Neural-network predictions for materials that may not exist (not calculations):

ML-r2SCAN run on rhodium in aluminum at 650 K finished: free energy of segregation to grain boundaries = -0.51 eV
ML-r2SCAN run on tin in cobalt at 850 K finished: free energy of segregation to grain boundaries = -0.63 eV